Surrogate-model predictions

ML-r²SCAN+rVV10 gives a film of cubic ZrB$_{12}$(110) on A15 Cr$_3$Si(110) an interfacial work of separation of 6 J/m².
ML-r²SCAN+rVV10 gives Cmcm V2B3(010) on P63mc InN(11-20) (remark: this method failed a lab check: work of separation) an interfacial work of separation of 3.1 J/m².
ML-r²SCAN+rVV10 predicts that a film of β-ZrMo$_2$O$_8$(20$\bar{1}$) on rhombohedral SmSI(0001) has an interfacial work of separation of 0.3 J/m².
ML-r²SCAN+rVV10 gives a film of rhombohedral Pd$_{20}$Te$_7$(11$\bar{2}$0) on monoclinic TiO(001) an interfacial work of separation of 2.4 J/m².
ML-r²SCAN+rVV10 predicts that a film of fcc Ni(110) on tetragonal SrNb$_4$O$_6$(001) has an interfacial work of separation of 1.8 J/m².
ML-r²SCAN+rVV10 gives a film of hexagonal NbN(10$\bar{1}$0) on orthorhombic Ag$_2$SO$_4$(111) (remark: this method failed a lab check: work of separation) an interfacial work of separation of 0.8 J/m².
ML-r²SCAN+rVV10 predicts that a film of cubic LuPd(110) on hexagonal Yb$_3$Si$_5$(10$\bar{1}$1) has an interfacial work of separation of 2.4 J/m².
ML-r²SCAN+rVV10 gives Mg(0001) on YAlO3(001) (orthorhombic perovskite structure) (remark: this method failed a lab check: a work of adhesion's change between two substrates) an interfacial work of separation of 1 J/m².
ML-r²SCAN+rVV10 predicts that Cmc21 BaZnF4(010) on Pnma SrH2(001) has an interfacial work of separation of 0.6 J/m².
ML-r²SCAN+rVV10 gives Pm-3m TbHg(110) on Pm-3m VRh3(100) an interfacial work of separation of 3.6 J/m².
ML-r²SCAN+rVV10 predicts that Fddd TiGe2(010) on P63/mmc NiSb(0001) has an interfacial work of separation of 2.7 J/m².
ML-r²SCAN+rVV10 gives a film of orthorhombic Ru$_5$Si$_3$(100) on antifluorite Na$_2$O(111) (remark: this method failed a lab check: work of separation) an interfacial work of separation of 1.3 J/m².